We used a machine-learned model to estimate what the named method would give for every value below; these are not calculations or measurements. Some random noise has been added.

Evaluating the segregation energy (energy change on moving the dopant from inside the semiconductor to its most stable interface site) for Bi at a site normally held by Si at the boundary between Si(001) and a film of NbCr2 (remark: an idealized interface) with ML-estimated r2SCAN gives -1.9 eV.
At the ML-estimated r2SCAN level, the segregation energy per atom (most stable interface position minus a position inside the semiconductor) for substitutional In on the Ge site at the interface between Mo and Ge(110) (remark: an idealized interface) is -1.4 eV.
Modelling the Si-on-Ge substitution in the first coordination shell of Ga on a host lattice site in Ge (Fd-3m) with ML-estimated HSE06, one finds that the binding energy (separated minus paired, all defects neutral) is about 0.3 eV.
The ML-estimated HSE06 prediction for the defect binding energy (pair and separate parts all uncharged, positive means bound) of La at a site normally held by Si as a nearest neighbour of the Ni_Si substitutional defect in Si (Fd-3m) is 1.6 eV.
The value we adopt for the ML-estimated HSE06 pair binding energy (energy of the isolated neutral defects minus that of the neutral pair) of a single Ni interstitial and O substituting for Ge in adjacent positions in the germanium lattice is about 2.05 eV.
The relaxed interfacial work of separation for an interface holding B at 1/4 monolayer coverage between Al(111) and Li2O(111) (antifluorite structure) (remark: this method failed a lab check: a work of adhesion's change between two substrates), according to ML-estimated r2SCAN+rVV10, is 1.1 J/m2.
System: the Se-on-Te substitution paired with an interstitial Ti atom at nearest-neighbour distance in ZnTe (remark: all defects neutral); functional: ML-estimated HSE06; pair binding energy: 0.2 eV.
Q: What is the ML-estimated HSE06 neutral binding energy (referenced to the two isolated neutral defects, positive if pairing is favoured) for a single Mo atom replacing Ti next to the Au interstitial in anatase TiO2? A: about 0.2 eV.
The entry for the Pd(001)-on-polar orthorhombic hafnia-type ZrO2(110) interface carrying O at a dose of 1.2e15 cm^-2 (remark: not checked against measurements) records the ML-estimated r2SCAN work of adhesion (energy per area to part the interface into relaxed surfaces, leaving the impurity where the energy is lower) as 0.08 J/m².
With ML-estimated HSE06, the pair binding energy (energy of the isolated neutral defects minus that of the neutral pair) for the 1NN complex of substitutional Cl on the N site with substitutional Cr on the Al site in AlN is about 1.5 eV.
The ML-estimated r2SCAN prediction for the segregation energy (negative when the best interface site is more stable than a site inside the semiconductor) of one Be atom in place of a host Si atom at the amorphous Al2Hf2O7/Si(001) interface (remark: an idealized interface; a learned potential made the glass) is about -1.5 eV.
The ML-estimated r2SCAN result for the segregation energy (best interface site versus semiconductor bulk, negative values favour pile-up) of W at an interstitial site at the plane of contact between Hf5Ge3 (Mn5Si3 type) and SiGe(001) (remark: an idealized interface) is -2.9 eV.
With ML-estimated r2SCAN, the segregation energy (negative when the best interface site is more stable than a site inside the semiconductor) for LaC2 on Si(001) with Cr at an interstitial site at the interface (remark: an idealized interface) is -1.5 eV.
System: Cu(001) bonded to WC-ended W2C(110) (ζ-Fe2N structure) with B at 0.67 monolayer coverage in between (remark: not checked against measurements); functional: ML-estimated r2SCAN; relaxed separation work (lower of the values for leaving the impurity on the film or on the substrate): 2.35 J/m².
